All results below come from a machine-learned surrogate that estimates what the named method would give; none is a calculation or measurement. Some random noise has been added.

The ML-estimated r2SCAN+rVV10 number for the impurity-modified work of separation of nickel germanide (011) (MnP structure) covered first with P at a dose of 8.4e14 cm^-2 and then with iron(110) (remark: this method has passed no lab check, and failed one on pairs that react) is about 2.1 J/m2.
The ML-estimated r2SCAN+rVV10 prediction for the interfacial work of separation (both surfaces relaxed, impurity retained by the one that binds it more strongly) of an interface holding C at a coverage of 1/2 ML between thallium(0001) and palladium silicide (0001) (Fe2P structure) (remark: this method has passed no lab check, and failed one on pairs that react) is 1.53 J/m2.
The ML-estimated r2SCAN segregation energy (dopant energy at the best interface site minus that inside the semiconductor) for the Cr_i defect at the sodium/silicon(001) interface (remark: an idealized interface) is -0.7 eV.
For the neutral-interstitial binding energy of an extra Li atom between lattice sites held at a vacancy with four S on neighbouring lattice sites in diamond cubic Si (Fd-3m, No. 227), ML-estimated HSE06 yields 1.3 eV.
The ML-estimated HSE06 data give the complex binding energy for neutral defects (> 0 is attractive) for a nearest-neighbor Pt_{i}–Ni_{Ge} pair in zinc-blende Si0.5Ge0.5 (an ordered alloy) as 1.6 eV.
For the complex formed by an interstitial Ag atom and an interstitial Fe atom in GaAs, we find the ML-estimated HSE06 binding energy E<sub>b</sub> for neutral defects (positive if bound) to be 0.7 eV.
ML-estimated r2SCAN | an extra Ta atom between lattice sites at the plane of contact between VIr and silicon(001) (remark: an idealized interface) | segregation energy (final minus initial energy as the dopant leaves the semiconductor interior for the best interface site) | -2.3 eV
With ML-estimated HSE06, the total complex binding energy (summed formation energies of the neutral constituents minus that of the neutral cluster) for a cluster of three Mg substituted next to a vacancy in diamond-cubic germanium is about 3.6 eV.
The ML-estimated r2SCAN value of the segregation energy (minimum dopant energy over interface sites minus its energy within the semiconductor) for an extra Pd atom between lattice sites at the boundary between silicon(110) and a film of trinickel boride (remark: an idealized interface) is -1.61 eV.
